| Formula | Symmetry | Method | Reflectivity at 650 nm [%] |
|---|---|---|---|
| Mg3Si4Ti12 | I-43d, No. 220 | ML-r²SCAN | 55.4 |
| AsPd2SnSr | P4/nmm, No. 129 | ML-r²SCAN | 66.3 |